crystal, space group, case, functional, heat of solution from its element [eV]
face-centered tetragonal In, -, dilute Te solute, ML-DFT-r2SCAN, 0.04
hexagonal Ti, "P6_3/mmc, No. 194", dilute V solute, ML-DFT-r2SCAN, 0.46